{"formula": "CaTh2Bi2", "sg": "P4/mbm", "xc": "ML-r2SCAN+rVV10", "plasma energy ħω_p [eV]": 1.92}
{"formula": "TaNb2Bi", "sg": "I4/mmm", "xc": "ML-DFT-r2SCAN", "plasma energy ħω_p [eV]": 3.47}
{"formula": "SnSiZn2Al", "sg": "Imm2", "xc": "ML-DFT-r2SCAN", "plasma energy ħω_p [eV]": 6.25}
{"formula": "CaLaCuPt", "sg": "F-43m", "xc": "ML-DFT-r2SCAN", "plasma energy ħω_p [eV]": 4.75}